NbAl3 on top of BP(110)
functional: ML-r2SCAN
interface energy per unit area: 1.93 J/m²

amorphous Si64Ta31Ti5 oxide
functional: ML-r2SCAN
remark: a learned potential made the glass
predicted bandgap energy with band tails included: 3.92 eV

Cs2EuBr2Cl2 (space group I4/mmm)
functional: ML-r2SCAN+rVV10
effective mass of electrons: 0.46 m₀

AgNbWO6 (space group P-31c)
functional: ML-r2SCAN
hole effective mass: 1.23 m₀

PdS2 monolayer in contact with RuO2(110)
functional: ML-r2SCAN+rVV10 with HSE06 band edges
remark: this method failed a lab check
electron barrier height: 1.20 eV

melt-quenched amorphous hafnium aluminum lanthanum oxide (Hf0.72Al0.2La0.08O1.86)
functional: ML-r2SCAN+rVV10
remark: a learned potential made the glass
formation energy: -3.65 eV atom⁻¹

C14H17N3O4 (space group P-1)
functional: ML-r2SCAN+rVV10
hole effective mass: 10.2 m₀

Na2NiO2 (space group I4/mmm)
functional: ML-r2SCAN+U
electronic part of the relative permittivity (ε_el): 3.07

C10H14Rh2I2N4Se2 (space group P21/c)
functional: ML-r2SCAN+rVV10
hole effective mass: 5.7 m₀

Cl-doped Ta at 850 K
functional: ML-r2SCAN
free energy of grain boundary segregation: -1.90 eV

Au6ZnIn (space group C2/m), (100) surface
functional: ML-r2SCAN
electron work function: 4.73 eV

WIr3 on top of AlGaN2(10-10)
functional: ML-r2SCAN with HSE06 band edges
remark: this method failed a lab check
electron barrier height: 2.11 eV

Ru2NiPt (space group P2/m)
functional: ML-r2SCAN
formation energy from the elements: 0.02 eV atom⁻¹

TiPdGe on top of InGaAs2(001)
functional: ML-r2SCAN with HSE06 band edges
remark: this method failed a lab check
electron barrier height: -0.10 eV

melt-quenched amorphous zirconium aluminum boron oxide (Zr0.68Al0.19B0.13O1.84)
functional: ML-r2SCAN+rVV10
remark: a learned potential made the glass
formation energy: -3.45 eV atom⁻¹

BaLaNiRuO6 (space group I-4)
functional: ML-r2SCAN+U
remark: without LO-TO splitting
highest Γ-point phonon frequency: 714 1/cm